SrSnO3 (space group I4/mcm), La on Sr's site, in the growth that favours it most by ML-r²SCAN with HSE06 band edges (remark: further charges may be stable) → formation energy with Fermi level in mid gap -1.35 eV